Estimated by a model fitted to DFT

{"compound": "monoclinic HfO2", "space_group": "#14", "system": "substitutional In impurity at the Hf site complexed with N at an interstitial site", "method": "surrogate HSE06", "remark": "shallow levels aren't counted", "ε(1+/0) − E_v [eV]": 2.34}